Estimated by a model fitted to DFT

Q: What does surrogate r²SCAN+rVV10 give for I4/mcm Pt3Ge(211) on Pnma Nb2C(100)?
A: The work of separation per unit area is 4.23 J m-2.

Task: estimate the surrogate r²SCAN+rVV10 result for Pm-3m SrMg(110) on Fd-3m PrMg2(110).
Answer: work of separation per unit area 1.4 J m-2

Q: What does surrogate r²SCAN+rVV10 give for Ir(111)/CeO$_2$(110) (remark: this method failed a lab check: a work of adhesion's change between two substrates)?
A: The interface separation energy is 1.45 J m-2.

Q: What does surrogate r²SCAN+rVV10 give for ZrW$_2$(110) [Fd-3m] covered by ScGe$_2$(021) [Cmcm]?
A: The work of separation per unit area is 4.1 J m-2.

Q: What does surrogate r²SCAN+rVV10 give for Ti$_3$SiC$_2$(0001) [P6$_3$/mmc] covered by Fe$_2$B(001) [I4/mcm]?
A: The work of separation per unit area is 5 J m-2.

Task: estimate the surrogate r²SCAN+rVV10 result for YMg(100) [Pm-3m] covered by MnPt(110) [P4/mmm].
Answer: work of separation per unit area 3.35 J m-2

Task: estimate the surrogate r²SCAN+rVV10 result for AlP(111)A [F-43m] covered by CuTe(001) [Pmmn] (remark: this method failed a lab check: work of separation).
Answer: work of separation per unit area 0.36 J m-2

Task: estimate the surrogate r²SCAN+rVV10 result for TiH$_2$(101) [I4/mmm] covered by WC(10-11) [P-6m2].
Answer: work of separation per unit area 3.73 J m-2

Q: What does surrogate r²SCAN+rVV10 give for Pmmn Ag3Sn(100) on P-3m1 MgCl2(0001) (remark: this method failed a lab check: work of separation)?
A: The work of separation per unit area is 0.24 J m-2.

Q: What does surrogate r²SCAN+rVV10 give for NbN(100) [Fm-3m] covered by ZrB$_2$(10-11) [P6/mmm]?
A: The work of separation per unit area is 2.66 J m-2.

Task: estimate the surrogate r²SCAN+rVV10 result for YGe(010) [Cmcm] covered by W$_2$C(010) [Pbcn].
Answer: work of separation per unit area 3.31 J m-2

Q: What does surrogate r²SCAN+rVV10 give for Ni$_3$Se$_2$(01-12) [R32] covered by Cr$_3$Si(100) [Pm-3n]?
A: The work of separation per unit area is 2.99 J m-2.

Task: estimate the surrogate r²SCAN+rVV10 result for Y(0001)/baddeleyite-structured HfO$_2$(111) (remark: this method failed a lab check: a work of adhesion's change between two substrates).
Answer: interface separation energy 1.96 J m-2

Q: What does surrogate r²SCAN+rVV10 give for a cubic HfRu(100)/tetragonal Cu2ZnGeS4(001) junction (remark: this method failed a lab check: work of separation)?
A: The work of separation per unit area is 2.89 J m-2.

Task: estimate the surrogate r²SCAN+rVV10 result for CsAu(110) [Pm-3m] covered by SiO$_2$(01-11) [P3$_2$21].
Answer: work of separation per unit area 1.1 J m-2

Task: estimate the surrogate r²SCAN+rVV10 result for TiIr$_3$(100) [Pm-3m] covered by ZrTe$_3$(001) [P2$_1$/m].
Answer: work of separation per unit area 2.32 J m-2